Estimates for ideal, clean interfaces

Calculations on Pm-3m LaB6(111) on Pmmn Cu3Ge(100) with surrogate r2SCAN+rVV10 yield an ideal work of separation of 1.7 J m⁻².
Calculations on Fm-3m LiI(111) on P-3m1 SrMg2Sb2(10-11) with surrogate r2SCAN+rVV10 yield an ideal work of separation of 0.4 J m⁻².
With surrogate r2SCAN+rVV10, we obtain for a SrBi2O4(100)/Ba3MgNb2O9(01-11) stack an ideal work of separation of 0.7 J m⁻².
Calculations on an As(0001)/AuSn4(001) stack with surrogate r2SCAN+rVV10 yield an ideal work of separation of 0.5 J m⁻².